Machine-learning estimates, not calculations

Compound & Symmetry & Case & Method & Migration barrier [eV] \\
\hline
SiC & F-43m & N migration by the vacancy mechanism, 3C, on Si's site, paired with a vacancy of Si, charge +2 & surrogate HSE & 6.9 \\